CuZn(110)/AlF3(10−10) (rhombohedral trifluoride structure) by ML-r2SCAN+rVV10 (remark: this method failed a lab check) → ideal work of separation (W_sep) 0.2 J/m²
Ta(110)/Pd2Si(0001) (Fe2P structure) by ML-r2SCAN+rVV10 (remark: this method failed a lab check) → ideal work of separation (W_sep) 3.9 J/m²
NiAl(110)/SiO2(100) (rutile structure) by ML-r2SCAN+rVV10 (remark: this method failed a lab check) → ideal work of separation (W_sep) 0.3 J/m²
Ni(111)/NaCl(001) (rock salt structure) by ML-r2SCAN+rVV10 (remark: this method failed a lab check) → ideal work of separation (W_sep) 0.5 J/m²
Sr(111)/Hf-terminated SrHfO3(101) (orthorhombic perovskite structure) by ML-r2SCAN+rVV10 (remark: this method failed a lab check) → ideal work of separation (W_sep) 1.3 J/m²
NiAl(110)/Al2SiO5(101) (andalusite structure) by ML-r2SCAN+rVV10 (remark: this method failed a lab check) → ideal work of separation (W_sep) 0.7 J/m²
Sr(001)/Si-terminated Mo3Si(110) (A15 structure) by ML-r2SCAN+rVV10 (remark: this method failed a lab check) → ideal work of separation (W_sep) 1.8 J/m²
Ag(001)/Mo-terminated MoC(0001) (tungsten carbide structure) by ML-r2SCAN+rVV10 (remark: this method failed a lab check) → ideal work of separation (W_sep) 2.9 J/m²
Ca(111)/LaOBr(001) (matlockite structure) by ML-r2SCAN+rVV10 (remark: this method failed a lab check) → ideal work of separation (W_sep) 0.3 J/m²
Ni(001)/TaB(111) (CrB structure) by ML-r2SCAN+rVV10 (remark: this method failed a lab check) → ideal work of separation (W_sep) 5.0 J/m²
Ag(111)/OsB2(210) (ruthenium diboride structure) by ML-r2SCAN+rVV10 (remark: this method failed a lab check) → ideal work of separation (W_sep) 2.3 J/m²
Au(111)/SrF2(111) (fluorite structure) by ML-r2SCAN+rVV10 (remark: this method failed a lab check) → ideal work of separation (W_sep) 0.4 J/m²
Os(0001)/Ti2N(111) (anti-rutile structure) by ML-r2SCAN+rVV10 (remark: this method failed a lab check) → ideal work of separation (W_sep) 4.3 J/m²
Fe(110) on TaN-ended TaN(11−21) (ε-TaN structure) by ML-r2SCAN+rVV10 (remark: this method failed a lab check) → ideal work of separation (W_sep) 3.6 J/m²
Nb(110) on ZrSiO4(101) (zircon structure) by ML-r2SCAN+rVV10 (remark: this method failed a lab check) → ideal work of separation (W_sep) 1.8 J/m²
Mg(0001)/W2C(101) (ζ-Fe2N structure) by ML-r2SCAN+rVV10 (remark: this method failed a lab check) → ideal work of separation (W_sep) 2.7 J/m²